According to ML-r²SCAN, the (010) facet of Sc4ZrIn2 [P-1, #2] has a surface formation energy of 1.25 J m-2.